Machine-learning estimates (not calculations):

Formula, Space group, System, Method, Result
Be3N2, R-3c, temperature: 300, ML-r2SCAN meta-GGA, "κL (avg., isotopically pure, 300 K, r2SCAN-BTE) 47 W/(m·K)"
monoclinic Ga7BiGd24O48, Cm, at 300 K, ML-r2SCAN meta-GGA, isotopically pure lattice thermal conductivity 3.5 W/(m·K)
double perovskite TaGaCa2O6, -, at 300 K, ML-r2SCAN meta-GGA, isotopically pure lattice thermal conductivity 5.9 W/(m·K)
SrLaVO5, P-1, at 300 K, ML-r2SCAN meta-GGA, isotopically pure lattice thermal conductivity 2.03 W/(m·K)